Machine-learned estimates follow: all values approximate what the named method would give, and none is a calculation or measurement. Some random noise has been added.

Within the estimated hybrid DFT (HSE06) approximation, the binding energy Eb (neutral pair from neutral constituents, positive means attraction) for Sr-site C next to Sr-site C in antiferrodistortive STO takes the value about 0.8 eV.
The value we adopt for the estimated DFT (r2SCAN) segregation energy (energy change on moving the dopant from inside the semiconductor to its most stable interface site) of arsenic on a host lattice site at an interface site in the ErAs/Si (001) stack (remark: an idealized interface) is -1.0 eV.
When Zr on Si's site next to interstitial F in diamond cubic Si (Fd-3m) is treated with estimated hybrid DFT (HSE06), the association energy for neutral pair from neutral constituents (positive if bound) is 1.1 eV.
For the complex formed by Bi on the B site and a Zr interstitial (Bi$_{\mathrm{B}}$–Zr$_{\mathrm{i}}$) in cubic BAs, estimated hybrid DFT (HSE06) gives the binding energy (neutral defects, positive = bound) as about 0.2 eV.
Estimated DFT (r2SCAN) puts the work of adhesion (energy per area to part the interface into relaxed surfaces, leaving the impurity where the energy is lower) for the Sb (0001)/KMgF$_{3}$ (110) interface after the addition of titanium at 4.5 atoms per nm² (remark: not checked against measurements) at about 0.28 J/m^2.
